Laves phase Mg2Cu3Si was studied in ML-DFT (PBEsol), where its bulk resistivity at room temperature equals 7.2 micro-ohm cm. Within ML-DFT (r2SCAN), amorphous La31Hf25Si22Ba22 oxide (remark: a learned potential made the glass) is found to have a low-frequency dielectric constant of 15.8.